Estimated by a model fitted to DFT

When Pm-3m YZn (111) deposited on P-3m1 NiTe$_{2}$ (0001) is calculated with estimated r²SCAN+rVV10, the work of separation is 2.3 J/m².